Machine-learning estimates, not calculations

PdGa(100) covered by VB₂(101̄2) | ML-predicted r²SCAN+rVV10 | work per unit area to separate the interface into two free surfaces 2.9 J m⁻²
Cr₅B₃(101) covered by TiAl₃(001) | ML-predicted r²SCAN+rVV10 | work per unit area to separate the interface into two free surfaces 4.98 J m⁻²
Nb₂O₅(100) covered by Ba₃V₂O₈(0001) | ML-predicted r²SCAN+rVV10 | work per unit area to separate the interface into two free surfaces 0.43 J m⁻²
V(111) covered by Fe₂B(001) | ML-predicted r²SCAN+rVV10 | work per unit area to separate the interface into two free surfaces 5.42 J m⁻²